ML estimates for real and hypothetical materials:

[ML-r2SCAN+rVV10 with HSE06 band edges] I4/m Hf5Te4(110) on P-3m1 MgI2(01-11), fit 4 (remark: this method failed a lab check): Ec − EF at the interface = 1.28 eV
[ML-r2SCAN+rVV10 with HSE06 band edges] Fm-3m NbN(100) on I-42d CuInTe2(110) (remark: this method failed a lab check): Ec − EF at the interface = 0.48 eV
[ML-r2SCAN+rVV10 with HSE06 band edges] orthorhombic NiSi (001) contact to hexagonal MoTe2 (0001) (remark: this method failed a lab check): Ec − EF at the interface = 0.32 eV
[ML-r2SCAN+rVV10 with HSE06 band edges] trigonal Sb2Te (0001) contact to TiO2 (101) [P4_2/mnm] (remark: this method failed a lab check): Ec − EF at the interface = 0.59 eV